Surrogate-model predictions

Formula & Method & Remark & Ideal work of separation [J m-2] \\
\hline
Fm-3m Pt(110) on P42/m La2Pd2O5(110) & ML-r2SCAN+rVV10 & this method failed a lab check: work of separation & 2.06 \\
film of Ni3Sn4(001) (C2/m) on CoSi(100) (P213) & ML-r2SCAN+rVV10 & - & 2.42 \\
film of Mg2Sn(110) (Fm-3m) on InGaAs2(100) (P-4m2) [zincblende (110)] & ML-r2SCAN+rVV10 & - & 0.87 \\
WB(110) (α-MoB structure) with a CuPd(110) overlayer & ML-r2SCAN+rVV10 & this method has passed no lab check, and failed one on pairs that react & 3.53 \\
I4/mmm TiH2(101) on Fm-3m Al(111) & ML-r2SCAN+rVV10 & - & 1.76 \\
film of BiVO4(010) (C2/c) on HfSe3(001) (P21/m) & ML-r2SCAN+rVV10 & - & 0.29 \\
film of Ti2O(01-11) (P-3m1) on LaMg2(110) (Fd-3m) & ML-r2SCAN+rVV10 & - & 1.91 \\
CuAu(101) on Ca-ended CaZrO3(010) (orthorhombic perovskite structure) & ML-r2SCAN+rVV10 & this method failed a lab check: a work of adhesion's change between two substrates & 1.02 \\
film of CaH2(001) (Pnma) on MoO3(100) (Pnma) & ML-r2SCAN+rVV10 & - & 0.74 \\
film of ZrPtGe(100) (Pnma) on BaZnF4(110) (Cmc21) & ML-r2SCAN+rVV10 & this method failed a lab check: work of separation & 2.06 \\
film of PtSn2(111) (Fm-3m) on TaSi2(10-11) (P6422) & ML-r2SCAN+rVV10 & - & 1.84 \\
film of Sc2C(0001) (P-3m1) on MgWO4(110) (P2/c) & ML-r2SCAN+rVV10 & this method failed a lab check: work of separation & 2.75 \\